Machine-learning estimates, not calculations

We ran ML-estimated r2SCAN+rVV10 on orthorhombic ZrGeTe₄(010) grown on rhombohedral RbSmS₂(0001) and found that its work of interfacial separation is 0.31 J/m2.